## monolayer GaS on TaN(100)
ML-r2SCAN+rVV10 results
unrelaxed work of separation: 2.09 J/m²

## 1L-arsenene/niobium carbide (100)
ML-r2SCAN+rVV10 results
unrelaxed work of separation: 0.82 J/m²

## 1L-ZrNCl/palladium (100)
ML-r2SCAN+rVV10 results
unrelaxed work of separation: 0.57 J/m²

## 1L-PbI2/tantalum carbide (100)
ML-r2SCAN+rVV10 results
unrelaxed work of separation: 0.36 J/m²

## monolayer GaTe on Pb(111)
ML-r2SCAN+rVV10 results
unrelaxed work of separation: 0.33 J/m²

## 1L-MoSSe (S side down)/niobium (110)
ML-r2SCAN+rVV10 results
unrelaxed work of separation: 2.16 J/m²

## 1L-GaTe/hafnium nitride (100)
ML-r2SCAN+rVV10 results
unrelaxed work of separation: 1.22 J/m²

## 1L-PtS2/hafnium (0001)
ML-r2SCAN+rVV10 results
unrelaxed work of separation: 4.92 J/m²

## 1L-HfSe2/gold (100)
ML-r2SCAN+rVV10 results
unrelaxed work of separation: 0.66 J/m²

## 1L-PtSe2/zirconium nitride (100)
ML-r2SCAN+rVV10 results
unrelaxed work of separation: 1.64 J/m²

## 1L-SnS2/tin (101)
ML-r2SCAN+rVV10 results
unrelaxed work of separation: 0.53 J/m²

## 1L-PdS2/copper (100)
ML-r2SCAN+rVV10 results
unrelaxed work of separation: 1.33 J/m²

## monolayer PtSe2 on Ag(110)
ML-r2SCAN+rVV10 results
unrelaxed work of separation: 0.93 J/m²

## 1L-α-In2Se3 (octahedral indium down)/arsenic (0001)
ML-r2SCAN+rVV10 results
unrelaxed work of separation: 0.29 J/m²

## 1L-ZrNCl/silver (111)
ML-r2SCAN+rVV10 results
unrelaxed work of separation: 0.42 J/m²

## 1L-MoS2/yttrium (0001)
ML-r2SCAN+rVV10 results
unrelaxed work of separation: 2.11 J/m²

## 1L-BiOBr/CuZn (110)
ML-r2SCAN+rVV10 results
unrelaxed work of separation: 0.31 J/m²

## monolayer MoSe2 on TaSe2
ML-r2SCAN+rVV10 results
unrelaxed work of separation: 0.32 J/m²

## monolayer GeSe on Zn(0001)
ML-r2SCAN+rVV10 results
unrelaxed work of separation: 0.59 J/m²

## 1L-ZrS3/ruthenium (10-11)
ML-r2SCAN+rVV10 results
unrelaxed work of separation: 4.21 J/m²

## monolayer WSi2N4 on Mo(111)
ML-r2SCAN+rVV10 results
unrelaxed work of separation: 0.47 J/m²

## monolayer MoSSe (S side down) on Cd(10-10)
ML-r2SCAN+rVV10 results
unrelaxed work of separation: 0.47 J/m²

## 1L-BiOBr/vanadium diselenide
ML-r2SCAN+rVV10 results
unrelaxed work of separation: 0.24 J/m²

## 1L-ZrS2/rhodium ditelluride
ML-r2SCAN+rVV10 results
unrelaxed work of separation: 0.28 J/m²